Rough figures, taken from calculations and perturbed at random.

Within the approximate r2SCAN meta-GGA approximation, the Gibbs energy of GB segregation for S solute in Au at 600 K takes the value about -0.8 eV.
What does approximate HSE06 hybrid DFT give for the E_bind (positive if bound) for neutral defects of the yttrium-yttrium pair (Y_Al–Y_Al) in α-Al2O3? -0.10 eV.
The short answer is that the approximate HSE06 with spin–orbit coupling conduction band discontinuity ΔEc (positive if higher in the second layer) for an InP0.1875As0.8125/Ga0.0625In0.9375As heterostructure on a (001) InAs0.8125P0.1875 substrate is about 0.03 eV.
For I41md TaP(101) on P-1 In4Sn3O12(01-1) (remark: this method failed a lab check: a barrier's change between two metals on one substrate), the φBn at the approximate r²SCAN+rVV10 with HSE06 band edges level of theory is about -0.78 eV.
Method: approximate r²SCAN+rVV10 with HSE06 band edges; property: conduction band discontinuity ΔEc (positive if higher in the film); structure: a GaN(11-20) (P6_3mc)/HfO2(100) (P4_2/nmc) stack; value: about -1.42 eV.
Approximate r²SCAN (Ansatz, on a learned potential's structure, mesh ang: 24, spin orbit: True) | the Cl-doped Ir Σ5(210) grain boundary (substitution at the loose site) | mean segregation energy ΔE_seg per point defect | -2.39 eV
The approximate r2SCAN meta-GGA result for the unrelaxed W_sep of CoTl in contact with a-Al2O3 (remark: a learned potential made the glass) is 0.0 J/m^2.
Entry for SnSb2Te4 on PtSTe (remark: this method failed a lab check: barrier for holes): approximate r²SCAN+rVV10 with HSE06 band edges valence band discontinuity ΔEv (positive if higher in the bottom layer) = about -0.3 eV.
Property: valence band discontinuity ΔEv (positive if higher in the bottom layer); system: a Mg(OH)2/ZrSSe van der Waals heterostructure (remark: unreliable, as it has next to no gap; this method failed a lab check: barrier for holes); approximate r²SCAN+rVV10 with HSE06 band edges value: about 0.12 eV.
For the conduction band discontinuity ΔEc (positive if higher in the film) for a SrN2O6(110) (Pa-3)/Si3N4(10-10) (P31c) stack, the approximate r²SCAN+rVV10 with HSE06 band edges value is -2.52 eV.
Our approximate r2SCAN meta-GGA estimate of the migration barrier in all three dimensions for interstitial germanium diffusion in Si (Fd-3m, no. 227, diamond-cubic, q = 0) is 0.42 eV.
The entry for the magnesium-sulfur pair (Mg_Si–S_C) in 4H-SiC records the approximate r2SCAN meta-GGA lowest energy found relative to the nearest-neighbour configuration for defects 3.61 Å apart in charge state 0 as about 0.94 eV.
